Estimates, from a fitted model

For each compound: ML-estimated E_g [eV]; ML-estimated linear thermal expansion coefficient [10⁻⁶/K]; ML-estimated T_m [K]; ML-estimated energy of formation [eV/atom]
Y0.784Lu0.196V0.85Bi0.02P0.15O4 is 3.54 4.8 1941 -3.2
Sc0.1Al0.9As is 2.12 4.7 1672 -0.64
KTe5SbHg3 is 1.01 24.0 763 -0.31
BeGeP2 is 1.83 5.1 1633 -0.36
AgIn0.92Mn0.08TeSe is 1.08 6.2 1024 -0.37
Al0.05Ga0.95SbI6 is 2.10 28.1 502 -0.46
Ba2Tb3Pr3B8S23 is 2.69 12.2 1357 -1.5
Mn3Sn2Te5 is 0.65 14.8 1077 -0.42
BaCo2Ge2O7 is 2.86 10.2 1664 -2.0
Na0.2Rb0.8InGe2O6 is 4.23 8.6 1593 -2.0
CsZnCrS3 is 1.85 17.6 1382 -1.2
Bi2ZnO4 is 2.55 11.3 1150 -1.4
Rb3Cr2P3Se12 is 1.21 23.0 918 -0.67
K2W0.03Te0.97CrO6 is 2.06 13.3 1458 -1.9
Ba0.98Mn0.02F2 is 8.69 19.3 1536 -4.2
TlBiAs1.84P0.16S6 is 1.66 17.8 778 -0.27
CaLaAgTe3 is 1.59 15.0 1410 -1.4
YGa0.1In2.9S6 is 1.56 12.6 1310 -1.1
V0.59Ti0.41O2 is 0.95 9.5 1788 -2.8
Tl2NiSn3S8 is 1.48 14.2 967 -0.51
Ba0.8Ca0.2S is 3.61 14.1 2162 -2.4
Mo0.6W0.4Te2 is 0.45 8.1 1368 -0.23
AgPbDy0.03Sc0.97S4 is 1.27 12.3 1180 -1.0
Cu1.9Co0.1ZnGeSe4 is 1.40 9.5 1118 -0.45